Surrogate-model predictions

Calculations on the Coᵢ–Ca_Hf pair in monoclinic HfO₂ with estimated HSE06 (remark: shallow levels aren't counted) yield an acceptor level (0/-) above E_v of 3.34 eV.